Approximate values: calculated results with some random noise added.

Density functional theory with approximate PBE0 puts the E(0/−1) - E_VBM for the C_O–N_O center in alpha-quartz SiO2 (remark: C_O–N_O(-1) has rearranged away from the named sites; C_O–N_O(-1) may not be converged) at about 5.95 eV.
In the approximate DFT-r2SCAN description of the Pt_Si–S_Si center in diamond cubic Si, the E(+2/+1) - E_VBM is 0.3 eV.
The value we adopt for the approximate DFT-HSE06 E(0/−1) - E_VBM of C on O's site next to Sr on Zr's site in monoclinic ZrO2 (P21/c) is about 3.6 eV.
Method: approximate DFT-HSE06; property: E(0/−2) - E_VBM; structure: B on Si's site next to interstitial H in Si2N2O (Cmc21) (remark: B_Si–H_i(-2) is lower with its parts further apart); value: about 5.05 eV.
Entry for the V_O–H_i center in rhombohedral LaAlO3 (remark: the atom fills the vacancy): approximate DFT-r2SCAN E(+3/+1) - E_VBM = 0.76 eV.
